Provenance: each value below was estimated by a machine-learned model emulating the named method, and none was calculated or measured. Some random noise has been added.

For the dopant-decorated vacancy S3V in germanium after capturing the H interstitial, ML-estimated HSE06 gives the trap binding energy (last interstitial only, all species neutral, positive if trapped) as 2.4 eV.
If ML-estimated r2SCAN+rVV10 is used for Pd(111) on S-ended Ti2SC(0001) (211 MAX structure) with 3.2e14 atoms/cm² of Cr where the two meet (remark: this method has passed no lab check, and failed one on pairs that react), the resulting relaxed separation work is 2.9 J/m².
Density functional theory with ML-estimated HSE06 puts the binding energy for an extra Mo atom on the monolayer as a nearest neighbour of a single vanadium adatom in monolayer MoTe2 (remark: all defects neutral) at 2.0 eV.
Going by ML-estimated r2SCAN, the relaxed work of adhesion for a film of Mo(110) on Ti-ended TiB2(0001) (aluminium diboride structure) with 11.1 C atoms per square nanometre at the interface (remark: not checked against measurements) should be 5.5 J/m².
Within the ML-estimated r2SCAN+rVV10 approximation, the work of separation (relaxed, with the impurity staying on whichever surface gives the lower energy) for Pt(111) bonded to Ga-ended Ti2GaC(0001) (211 MAX structure) with 3.5 atoms/nm² of S in between (remark: this method has passed no lab check, and failed one on pairs that react) takes the value about 2.1 J/m².
Within the ML-estimated r2SCAN approximation, the segregation energy (negative when the best interface site is more stable than a site inside the semiconductor) for interstitial Zn located at the Si(001)/Nb3Ge boundary (remark: an idealized interface) takes the value -2.6 eV.
System: the Cd(0001)/polar orthorhombic hafnia-type HfO2(110) interface with 3.4 Mn atoms per square nanometre (remark: not checked against measurements); functional: ML-estimated r2SCAN; relaxed interfacial work of separation: 0.8 J/m².
For a system consisting of Cu(111) on HfO2(111) (baddeleyite structure) with 10.3 B atoms per square nanometre trapped beneath the film (remark: this method failed a lab check: a work of adhesion's change between two substrates), the ML-estimated r2SCAN+rVV10 separation energy per unit area (after relaxation, impurity kept on the side that minimizes the energy) is 0.9 J/m2.
For Mo(110) bonded to CrB-type NbB(010) with B at an areal density of 2.4 nm^-2 in between (remark: not checked against measurements), the ML-estimated r2SCAN work of separation (relaxed separated slabs minus the joined interface, per unit area, with the impurity on its preferred side) is 4.27 J/m².
For the first-neighbour pair formed by one Te atom in place of a host As atom and substitutional N on the As site in zinc-blende BAs (remark: all defects neutral), we find the ML-estimated HSE06 pairwise binding energy to be 1.17 eV.
Evaluating the segregation energy (negative when the best interface site is more stable than a site inside the semiconductor) for Mg at a site normally held by Si at the plane of contact between Pt3In and Si(001) (remark: an idealized interface) with ML-estimated r2SCAN gives -3.4 eV.
If ML-estimated HSE06 is used for Ag at an interstitial site paired with Bi occupying one O site at nearest-neighbour distance in SiO2, the resulting binding energy (neutral pair relative to its separate neutral parts, positive if bound) is 3.7 eV.
Modelling a layer of Tl(0001) on a substrate of TaN-ended ε-TaN-type TaN(11-21) with 11.4 atoms of F per square nanometre sandwiched between them (remark: not checked against measurements) with ML-estimated r2SCAN, one finds that the relaxed interfacial work of separation is 0.3 J/m².
